| Crystal | Symmetry | Method | Bulk modulus B [GPa] |
|---|---|---|---|
| BiNi4Pt3 | I4/mmm, #139 | ML-r2SCAN+rVV10 | 190 |